1. selenium (P3121), P on a lattice site: ML-HSE06 hybrid DFT (remark: further charges may be stable) (0/1-) defect level above the top of the valence band 0.58 eV